Surrogate-model predictions

ML-estimated r2SCAN+rVV10 run on P63/mcm Zr5Ge3(0001) on Pnma PdSi(101) finished: work of separation = 3.12 J/m²
ML-estimated r2SCAN+rVV10 run on Sr2ZnN2(001)/K2Se(111) junction finished: work of separation = 0.35 J/m²